Output of a DFT surrogate (not first-principles results)

When Sc4Ni3Pd2Cd3 (P4/mmm) is calculated with ML-r2SCAN meta-GGA, the largest atomic moment is 0.211 μB. When In4Au2Ba3 (C2/m, No. 12) is calculated with ML-r2SCAN meta-GGA, the interband ε2 (1 eV) is 27.4.